Predictions of a model fitted to DFT for real and hypothetical materials

When cubic Bi12BO20 in I23 is calculated with ML-r2SCAN, the average linear thermal expansion coefficient at 300 K is 16.1 ×10⁻⁶ K⁻¹.
We ran ML-r2SCAN on the (10-11) surface of BiZn6IO12 in R-3 and found that its ionization energy is 6.29 eV.
We ran ML-r2SCAN+rVV10 on the Sr-terminated SrVO3 (001)/Ag (111) interface (remark: this method failed a lab check) and found that its work of interfacial separation per unit area is 0.91 J/m².
We ran ML-HSE06 + spin-orbit coupling on In0.25Ga0.75As0.75Sb0.25/CdS, pseudomorphic on InP(001) (remark: this method failed a lab check) and found that its electron barrier from In0.25Ga0.75As0.75Sb0.25 into CdS is -0.11 eV.
When the C-terminated WC (0001)/Pb (001) interface is calculated with ML-r2SCAN+rVV10 (remark: this method failed a lab check), the work of interfacial separation per unit area is 2.24 J/m².
When amorphous Te77Bi16Hf4Zr3 oxide is calculated with ML-r2SCAN (remark: a learned potential made the glass), the static relative permittivity is 22.6.
We ran ML-r2SCAN on rhombohedral Sr2Al3Zn2Cu4 in R3 and found that its formation energy from the elements is -0.20 eV atom⁻¹.
We ran ML-r2SCAN+rVV10 with HSE06 band edges on the Y2Si2O7 (110)/Cd (0001) interface and found that its n-SBH is 2.41 eV.
When manganese substituting for zinc in triclinic ZnGa3ON3 in P1 is calculated with ML-HSE06 (remark: further charges may be stable), the trap level Et − Ev (0/1+) is 0.92 eV.
We ran ML-RPBE on the (0001) surface of rhombohedral MgPtSn2 in R3m and found that its RPBE adsorption energy of C is 4.20 eV.
We ran ML-r2SCAN, without spin-orbit coupling, averaged at 300 K, over all directions on monoclinic AsTe2 in C2 and found that its average hole effective mass is 0.33 m_e.
When amorphous Ga10Ge47Te43 is calculated with ML-r2SCAN+rVV10 (remark: a learned potential made the glass), the energy of formation from the elements is 0.02 eV atom⁻¹.